# Approximate values from a learned model for possibly hypothetical materials

anti-Ruddlesden–Popper Ca4Bi2O, Er_Ca by an ML model of the study of a defect (r2SCAN+rVV10, against HSE06's band edges) (remark: further charges may be stable) → mid-gap defect formation energy in the most favourable chemical-potential limit -0.04 eV
Ca1 La1 Mg1 O6 Sb1 (space group P21), La_i, growth conditions giving the lowest defect formation energy by ML-r2SCAN with HSE06 band edges (remark: further charges may be stable) → formation energy with the Fermi level at midgap 6.29 eV
Cu1 O2 Y1 (space group R-3m), Cl_O, growth conditions giving the lowest defect formation energy by ML-r2SCAN with HSE06 band edges (remark: further charges may be stable) → formation energy with the Fermi level at midgap 2.54 eV
Ca1 O4 Sr3 (space group Pm-3m), H_i by an ML model of the study of a defect (r2SCAN, against HSE06's band edges) (remark: further charges may be stable) → mid-gap defect formation energy in the most favourable chemical-potential limit 1.10 eV
La11 O36 V12 (space group P1), Va_O, growth conditions giving the lowest defect formation energy by ML-r2SCAN with HSE06 band edges (remark: further charges may be stable) → formation energy with the Fermi level at midgap 0.70 eV
Ca3 O6 W1 (space group R-3), Zn_i, growth conditions giving the lowest defect formation energy by ML-r2SCAN with HSE06 band edges (remark: further charges may be stable) → formation energy with the Fermi level at midgap 0.42 eV
KSn2(VO4)3 (space group R-3), interstitial Sn, in the growth that favours it most by ML-r2SCAN with HSE06 band edges (remark: further charges may be stable) → formation energy with the Fermi level at midgap 0.57 eV
C1 Si1 (space group P3m1), Ti_Si by an ML model of the study of a defect (r2SCAN, against HSE06's band edges) (remark: further charges may be stable) → mid-gap defect formation energy in the most favourable chemical-potential limit 2.28 eV
O3 P2 (space group P21), C_i by an ML model of the study of a defect (r2SCAN+rVV10, against HSE06's band edges) (remark: further charges may be stable) → mid-gap defect formation energy in the most favourable chemical-potential limit 3.29 eV
Ag2 As1 O6 Ta1 (space group P-1), v_Ta, growth conditions giving the lowest defect formation energy by ML-r2SCAN with HSE06 band edges (remark: further charges may be stable) → formation energy with the Fermi level at midgap 3.83 eV
Be1 Cu2 S4 Si1 (space group I-42m), Te_S, growth conditions giving the lowest defect formation energy by ML-r2SCAN with HSE06 band edges (remark: further charges may be stable) → formation energy with the Fermi level at midgap 0.59 eV
O6 Pb1 Rb4 Ti1 (space group Amm2), v_Ti, growth conditions giving the lowest defect formation energy by ML-r2SCAN with HSE06 band edges (remark: further charges may be stable) → formation energy with the Fermi level at midgap 3.45 eV
K2 Se1 (space group Pnma), As_Se by an ML model of the study of a defect (r2SCAN, against HSE06's band edges) (remark: further charges may be stable) → mid-gap defect formation energy in the most favourable chemical-potential limit 0.64 eV
Ba2SrO3 (space group Immm), Th on Sr's site, in the growth that favours it most by ML-r2SCAN with HSE06 band edges (remark: further charges may be stable) → formation energy with the Fermi level at midgap -2.36 eV
BaTm2O4 (space group Cmcm, no. 63), palladium-on-thulium substitution by an ML model of the study of a defect (r2SCAN, against HSE06's band edges) (remark: further charges may be stable) → mid-gap defect formation energy in the most favourable chemical-potential limit 1.29 eV
K2 Pt1 S2 (space group Cmc21), Pt_K, growth conditions giving the lowest defect formation energy by ML-r2SCAN with HSE06 band edges (remark: further charges may be stable) → formation energy with the Fermi level at midgap 1.67 eV
BaAg2SnO4 (space group P3121), Sc on Ba's site, in the growth that favours it most by ML-r2SCAN with HSE06 band edges (remark: further charges may be stable) → formation energy with the Fermi level at midgap 2.22 eV
Se7 Si4 Te1 (space group P2), Ru_Si by an ML model of the study of a defect (r2SCAN, against HSE06's band edges, with one trapped carrier's self-interaction removed) (remark: further charges may be stable) → mid-gap defect formation energy in the most favourable chemical-potential limit 2.06 eV
Cd1 Cu2 Se2 Si1 Te2 (space group Fmm2), O_Cd, growth conditions giving the lowest defect formation energy by ML-r2SCAN+rVV10 with HSE06 band edges (remark: further charges may be stable) → formation energy with the Fermi level at midgap 2.33 eV
Na3 O4 Ta1 (space group C2/c), Na_Ta, growth conditions giving the lowest defect formation energy by ML-r2SCAN with HSE06 band edges (remark: further charges may be stable) → formation energy with the Fermi level at midgap 1.72 eV
As2 Ge1 Mg1 (space group I-42d), C_Ge by an ML model of the study of a defect (r2SCAN, against HSE06's band edges, with one trapped carrier's self-interaction removed) (remark: further charges may be stable) → mid-gap defect formation energy in the most favourable chemical-potential limit 2.37 eV
Ag2 As2 Cs3 K1 (space group Pm), As_i, growth conditions giving the lowest defect formation energy by ML-r2SCAN with HSE06 band edges (remark: further charges may be stable) → formation energy with the Fermi level at midgap 1.35 eV
Ba2BSbO6 (space group C2/m), Pd on B's site, in the growth that favours it most by ML-r2SCAN with HSE06 band edges (remark: further charges may be stable) → formation energy with the Fermi level at midgap 2.10 eV
ZnSnP2 (space group I-42d), Tl on Zn's site, in the growth that favours it most by ML-r2SCAN with HSE06 band edges (remark: further charges may be stable) → formation energy with the Fermi level at midgap 0.66 eV